# Output of a DFT surrogate (not simulated directly)

- Bi$_{2}$InLu$_{12}$Te$_{9}$ in P2/c: ML-r²SCAN compression modulus 63 GPa
- Au$_{3}$Rh$_{2}$Sc$_{3}$ in P4/mmm: ML-r²SCAN compression modulus 140 GPa